Compound; Theory; Remark; Electron barrier height [eV]
Mg2Nb2S7/4H-SiC insulator-semiconductor interface; ML-r²SCAN with hybrid band edges; "a learned potential made the glass; this method failed a lab check"; 0.12
Al0.8Zr0.2O1.6/AlGaAs2 insulator-semiconductor interface; ML-r²SCAN with hybrid band edges; "a learned potential made the glass; this method failed a lab check"; 1.49
Ga2Zr2O7/InAlAs2 insulator-semiconductor interface; ML-r²SCAN with hybrid band edges; "a learned potential made the glass; this method failed a lab check"; 1.01
Ta0.6Ge0.4O2.3/ML WSe2 insulator-semiconductor interface; ML-r²SCAN with hybrid band edges; "a learned potential made the glass; this method failed a lab check"; 0.43
Mg0.8Ba0.2O/GaN insulator-semiconductor interface; ML-r²SCAN with hybrid band edges; "a learned potential made the glass; this method failed a lab check"; 1.20
amorphous Dy0.9Sc0.1O1.5 on 4H-SiC; ML-r²SCAN with hybrid band edges; "a learned potential made the glass; this method failed a lab check; 4f levels left out"; -0.18
Hf0.6La0.4O1.8/InP insulator-semiconductor interface; ML-r²SCAN with hybrid band edges; "a learned potential made the glass; this method failed a lab check"; 2.65
amorphous La1O1.09Nb0.27 on monolayer WS2; ML-r²SCAN with hybrid band edges; "a learned potential made the glass; this method failed a lab check"; 2.56
HfTiO4/ML MoS2 insulator-semiconductor interface; ML-r²SCAN with hybrid band edges; "a learned potential made the glass; this method failed a lab check"; 1.13
Ta0.8Si0.2O2.06N0.23/GaN insulator-semiconductor interface; ML-r²SCAN with hybrid band edges; "a learned potential made the glass; this method failed a lab check"; 1.23
N0.9Be0.1O2.35/3C-SiC insulator-semiconductor interface; ML-r²SCAN with hybrid band edges; "a learned potential made the glass; this method failed a lab check"; 2.35
amorphous Sm0.9Y0.1O1.5 on 4H-SiC; ML-r²SCAN with hybrid band edges; "a learned potential made the glass; this method failed a lab check; 4f levels left out"; -0.36
Zr0.7Ta0.3O2.15/4H-SiC insulator-semiconductor interface; ML-r²SCAN with hybrid band edges; "a learned potential made the glass; this method failed a lab check"; 0.31
B0.6Ti0.4O1.46N0.16/4H-SiC insulator-semiconductor interface; ML-r²SCAN with hybrid band edges; "a learned potential made the glass; this method failed a lab check"; 0.41
amorphous Zr0.7La0.3O1.85 on Ge; ML-r²SCAN with hybrid band edges; "a learned potential made the glass; this method failed a lab check"; 2.43
TmO1.71Mg0.19/ML MoS2 insulator-semiconductor interface; ML-r²SCAN with hybrid band edges; "a learned potential made the glass; this method failed a lab check; 4f levels left out"; 3.30